Surrogate-model predictions

rock-salt MgO, Nb on Mg's site next to interstitial F by ML-predicted HSE06 (remark: shallow levels aren't counted) -> transition level above valence band (+1/0) 4.17 eV
zinc-blende AlAs (F-43m), Sn on Al's site next to interstitial Na by ML-predicted HSE06 -> binding energy (positive if they attract) (Sn_Al(+1) + Na_i(+1) + 2 e⁻ → Sn_Al–Na_i(0)) 0.11 eV
polar orthorhombic HfO2, nearest-neighbor pair of magnesium substituting for hafnium and lutetium replacing a hafnium atom by ML-estimated HSE06 -> binding energy of the complex formed via Lu_Hf(-1) + Mg_Hf(0) → Lu_Hf–Mg_Hf(-1) 0.6 eV
4H-SiC, Ta on Si's site next to interstitial O by ML-predicted HSE06 -> energy gain upon Ta_Si(+1) + O_i(0) → Ta_Si–O_i(+1) 0.99 eV